Estimates, from a fitted model

ML-estimated Debye temperature [K]
Bi2 Cd2 Mn1: 130
Co1 Fe2 P1: 440
Nb1 Sb3 Ta1 Ti1: 310
Be13 Hg1: 830
Ga2 Pd5 Tm1: 290
Sc1 Si1 Ti1: 470
S4 Sn1 Zn2: 280
Ge1 Nb1 Ti1: 410
P2 Sc1: 520
Eu0.95Y0.05Pt5: 250
Ag1 Fe3: 300
Ti0.93W0.07B2: 1100
ZrSi0.8As0.2Te: 270
Ag1.52Ge2.48: 230
Ge1 Pb1 Ru1 Zn1: 220
Ba1 Ni4 Sb12: 260